Output of a DFT surrogate for materials that may not exist (not first-principles results).

H₂₉C₂₇S₂Br₃N₄O₉ (C2) by ML-r2SCAN meta-GGA -> total intensity of the IR-active modes 15262 km/mol
Bi₂(PtO₄)(TeO₃)₂ (C2/c) by ML-r2SCAN meta-GGA -> total intensity of the IR-active modes 14348 km/mol
Ba(IO₃)(OH) (Pnma) by ML-r²SCAN+rVV10 and HSE06 -> total intensity of the IR-active modes 3162 km/mol
Li₂LaScGe₂S₈ (P1̄) by ML-r2SCAN meta-GGA -> total intensity of the IR-active modes 6214 km/mol
BaZnOSe (P6₃mc) by ML-r2SCAN meta-GGA -> total intensity of the IR-active modes 1635 km/mol
Zn₄B₆O₁₂Se (Pnma) by ML-r2SCAN meta-GGA -> total intensity of the IR-active modes 21641 km/mol
Tl₄HgCl₆ (Pbam) by ML-r²SCAN+rVV10 and r²SCAN -> total intensity of the IR-active modes 1602 km/mol
Na(H₂SeO₃)(HSeO₃) (Pc) by ML-r2SCAN meta-GGA -> total intensity of the IR-active modes 13599 km/mol